Estimates for ideal, clean interfaces

Calculations on P42/mnm IrO2(100) on Imm2 SrSi6N8(100) with ML-predicted r2SCAN+rVV10 (remark: this method failed a lab check: work of separation) yield a work per unit area to separate the interface into two free surfaces of 2.86 J m-2.